Estimated by a model fitted to DFT

Pnma BaBr2(100) on I-42m Zr3GeO8(001) / ML-estimated r²SCAN+rVV10 / work of separation: 0.52 J/m²
film of rhombohedral NiCl2(0001) on trigonal SrMg2N2(0001) / ML-estimated r²SCAN+rVV10 / work of separation: 0.47 J/m²
film of monoclinic Pt5Se4(001) on tetragonal InGaSb2(112) [zincblende (110)] / ML-estimated r²SCAN+rVV10 (remark: this method failed a lab check: work of separation) / work of separation: 0.96 J/m²
film of tetragonal W2B(101) on tetragonal CoPt(001) / ML-estimated r²SCAN+rVV10 / work of separation: 5.43 J/m²
film of tetragonal LuPO4(100) on zircon-type HfSiO4(100) / ML-estimated r²SCAN+rVV10 / work of separation: 2.36 J/m²
film of hexagonal WC(11-20) on ferroelectric orthorhombic HfO2(210) / ML-estimated r²SCAN+rVV10 (remark: this method failed a lab check: work of separation) / work of separation: 2.47 J/m²
film of cubic FeNi3(111) on tetragonal Ba2CaWO6(110) / ML-estimated r²SCAN+rVV10 (remark: this method failed a lab check: work of separation) / work of separation: 1.34 J/m²
film of hexagonal WN(10-10) on cubic ZrN(100) / ML-estimated r²SCAN+rVV10 / work of separation: 2.44 J/m²
film of B2 YbIn(110) on orthorhombic Ca2Ge(011) / ML-estimated r²SCAN+rVV10 (remark: this method failed a lab check: work of separation) / work of separation: 1.35 J/m²
P6/mmm VB2(10-11) on Fddd Ag2SO4(001) / ML-estimated r²SCAN+rVV10 (remark: this method failed a lab check: work of separation) / work of separation: 1.34 J/m²
film of cubic Ca(100) on orthorhombic Bi2SiO5(100) / ML-estimated r²SCAN+rVV10 (remark: this method failed a lab check: work of separation) / work of separation: 2.97 J/m²
Fm-3m TiC(100) on Fm-3m Pt(100) / ML-estimated r²SCAN+rVV10 / work of separation: 3.78 J/m²
film of β-Ta2N(11-2-1) on hexagonal Ti2InN(0001) / ML-estimated r²SCAN+rVV10 / work of separation: 4.79 J/m²
Im-3m Nb(110) on P63/mmc Cr2AlC(0001) / ML-estimated r²SCAN+rVV10 / work of separation: 5 J/m²
film of orthorhombic Ir2Si(010) on cubic Y2O3(110) / ML-estimated r²SCAN+rVV10 (remark: this method failed a lab check: work of separation) / work of separation: 1.34 J/m²
film of cubic NiMnSb(110) on tetragonal AgGaSe2(101) / ML-estimated r²SCAN+rVV10 (remark: this method failed a lab check: work of separation) / work of separation: 1.15 J/m²
film of Co2Si-type Ni2Ge(001) on orthorhombic SrCaSn(100) / ML-estimated r²SCAN+rVV10 (remark: this method failed a lab check: work of separation) / work of separation: 1.89 J/m²
film of fcc Cu(111) on cubic CoSi(100) / ML-estimated r²SCAN+rVV10 / work of separation: 3.32 J/m²
film of antifluorite K2S(110) on orthorhombic Ca3SiO(001) / ML-estimated r²SCAN+rVV10 / work of separation: 0.66 J/m²
film of cubic antiperovskite Ca3PN(110) on zircon GdVO4(100) / ML-estimated r²SCAN+rVV10 / work of separation: 1.05 J/m²
Fm-3m Co2FeSi(111) on Fm-3m Rb2PtCl6(110) / ML-estimated r²SCAN+rVV10 (remark: this method failed a lab check: work of separation) / work of separation: 1.08 J/m²
film of orthorhombic Sr2Sn(001) on orthorhombic CdP2(100) / ML-estimated r²SCAN+rVV10 / work of separation: 1.03 J/m²
film of orthorhombic Ta5B6(010) on α-Co2Si(101) / ML-estimated r²SCAN+rVV10 / work of separation: 6.12 J/m²
film of hexagonal AlB2(0001) on monoclinic BiVO4(11-1) / ML-estimated r²SCAN+rVV10 (remark: this method failed a lab check: work of separation) / work of separation: 1.4 J/m²
film of trigonal Ti3O(10-10) on InSe(0001) (P63/mmc) / ML-estimated r²SCAN+rVV10 (remark: this method failed a lab check: work of separation) / work of separation: 2.01 J/m²
film of cubic CdSe(110) on tetragonal Cu2ZnSiTe4(110) / ML-estimated r²SCAN+rVV10 / work of separation: 0.65 J/m²
film of tetragonal Ba2OTe(001) on tetragonal LaOBr(001) / ML-estimated r²SCAN+rVV10 / work of separation: 0.24 J/m²
I4/mmm Pt2Si(101) on P-3m1 ThCu2P2(10-11) / ML-estimated r²SCAN+rVV10 (remark: this method failed a lab check: work of separation) / work of separation: 2.05 J/m²
film of hexagonal ZrNi3(10-10) on rhombohedral Bi3Se4(0001) / ML-estimated r²SCAN+rVV10 / work of separation: 2.45 J/m²
Os(0001)/rock salt-structured ZrN(001) / ML-estimated r²SCAN+rVV10 (remark: this method has passed no lab check, and failed one on pairs that react) / work of separation: 3.22 J/m²
P42/mnm SnO2(110) on F-43m ScPtSb(110) / ML-estimated r²SCAN+rVV10 / work of separation: 1.5 J/m²
Ca(111)/ZrO2(110) (polar orthorhombic hafnia type) / ML-estimated r²SCAN+rVV10 (remark: this method failed a lab check: a work of adhesion's change between two substrates) / work of separation: 1.65 J/m²